AgSn2Te3 (space group P4/mmm); ML-DFT (r2SCAN); shear modulus: 19.5 GPa